Estimates, from a fitted model

For each compound: ML-estimated band gap [electron-volts]; ML-estimated thermal conductivity κ [W/(m K)]
In1.9Cu0.09Se2.91 is 1.4, 1.5
BaAl0.9Fe0.1BO3F2 is 3.6, 3.5
O12RbSe2Ta3 is 3.9, 2.0
Cs2TiAg2Se4 is 2.0, 0.50
MnNa2O3 is 1.9, 3.1
NaErTe2 [R-3m] is 2.2, 1.8
YAgS0.6Se1.4 [Pnma] is 2.0, 0.74
BaGa2GeTe6 is 0.9, 0.64